Learned estimates of DFT results for known or invented materials.

Compound & Symmetry & Theory & Result \\
\hline
Cr$_2$FeN & Cmcm & ML-r²SCAN, quasi-harmonic to first order & mean linear thermal expansion at 300 K by r2SCAN 9.9 10⁻⁶/K \\
Ru$_5$Ga$_6$ & Immm & ML-DFT-r2SCAN & plasma frequency 4.05 eV \\
F-43m CdTe(110) on P63mc GaN(10-10) & - & ML-r²SCAN+rVV10 with HSE06 band edges & valence offset (film less substrate) 1.10 eV \\
(01-13)-oriented Fe$_3$Ni$_4$C$_2$ surface & P-3m1 & ML-RPBE & adsorption energy of CO by RPBE -1.58 eV \\